Compound  Space group  Method  Wavelength of the reflectance dip [nm]
Y2TaVSi4  R3m  ML-DFT (r2SCAN)  469
BaAuGa2Ge  I4mm  ML-DFT (r2SCAN)  577
CaPd4Al8  I4/mmm  ML-DFT (r2SCAN)  502
BaFe6P7Au8  I4/m  ML-DFT (r2SCAN)  507
Y4Sc3Al5In2  P63/mmc  ML-DFT (r2SCAN)  442
Y2Mg5Sc2Al6Ni4  Fmmm  ML-DFT (r2SCAN)  501
CaAuGa4  Pmma  ML-DFT (r2SCAN)  649
V2Te  P4/nmm  ML-r²SCAN+rVV10  522
Y3Al10Zn7AgPd6  I4/mmm  ML-DFT (r2SCAN)  492
Y2Cu2Sn  Cmmm  ML-DFT (r2SCAN)  521
Rh6Ag5Mg  Immm  ML-DFT (r2SCAN)  457
ScAu2Ga  P6_3/mmc  ML-DFT (r2SCAN)  616